Estimated by a model fitted to DFT

CdTe [F-43m], interstitial Ba atom carrying total charge +2, zinc-blende / ML-r2SCAN / kinetic barrier to long-range diffusion 0.99 eV
monoclinic ZrO2, O at a Zr site beside B on the Zr site / estimated HSE06 / charge-neutral pair binding energy 1.64 eV
Y2O3 [Ia-3], S hopping via vacancies, bixbyite, on O's site, paired with a vacancy of O, charge 0 / ML-estimated HSE06 / migration barrier 3.01 eV
α-Al2O3, Ge-on-Al substitution as a nearest neighbour of Cu at an interstitial site / estimated HSE06 / binding energy evaluated at mid-gap -0.26 eV
C [Fd-3m], extra Co atom between lattice sites in the first coordination shell of the S_C substitutional defect / ML-HSE06 / neutral binding energy 2.08 eV
ZrSiO4, interstitial Sn atom, q = +2, zircon-type / estimated HSE06 / energy barrier for diffusion (excluding formation) 0.76 eV
diamond cubic Si [Fd-3m], Au on the Si sublattice in the first coordination shell of Be occupying one Si site / surrogate HSE06 / energy released by the reaction Au_Si(+1) + Be_Si(-2) + h⁺ → Au_Si–Be_Si(0) 1.66 eV
4H-SiC, Cl on Si's site next to interstitial N / surrogate HSE06 (remark: shallow levels aren't counted) / -1/-2 charge-state transition energy above the VBM 3.04 eV
zinc-blende SiGe [F-43m], 1NN complex of a single H interstitial with Al occupying one Si site, an ordered alloy / ML-predicted HSE06 (remark: shallow levels aren't counted) / 0/-2 thermodynamic level (from VBM) 0.99 eV
wurtzite ZnO, Y on Zn's site next to interstitial K / estimated HSE06 / binding energy (positive if they attract) (Y_Zn(+1) + K_i(+1) → Y_Zn–K_i(+2)) -0.45 eV
HfSiO4 [I41/amd], Ti-on-Hf substitution and Zn substituting for Hf side by side / ML-HSE06 / pair binding energy at total charge -3 -0.49 eV
tetragonal SrTiO3, mobile interstitial Al, q = +3 / ML-estimated r2SCAN / long-range migration barrier 0.81 eV
bixbyite In2O3 [Ia-3], B_In-F_O pair / estimated HSE06 / binding energy of the +1 complex 0.62 eV
zinc-blende AlAs, nearest-neighbour configuration of Te on the As sublattice and the Ag_Al substitutional defect / ML-estimated HSE06 / binding energy of the pair in charge state 0 0.69 eV
HfZrO4 [Pc], single Cd atom replacing Hf immediately neighbouring the Fe-on-Zr substitution, an ordered alloy / surrogate HSE06 / binding energy (positive if they attract) (Fermi level at the conduction band's bottom) -0.73 eV
Ge [Fd-3m], Te migration by the vacancy mechanism, diamond-cubic, on Ge's site, paired with a vacancy of Ge, charge 0 / ML-r2SCAN / migration energy 1.26 eV